Learned estimates of DFT results for materials that may not exist (not simulated directly).

ML-r2SCAN gives tetragonal Y2Pt4P3 in I-4m2 a bulk over shear modulus of 4.24.